Output of a DFT surrogate for possibly hypothetical materials

ML-r2SCAN run on In₆Se₄₇Te₄₇ glass (remark: a learned potential made the glass) finished: zero-frequency dielectric constant = 26.1
ML-r2SCAN run on H₂₉O₁₁Ti₆₀ glass (2.176 g/cm3) (remark: a learned potential made the glass) finished: zero-frequency dielectric constant = 15.7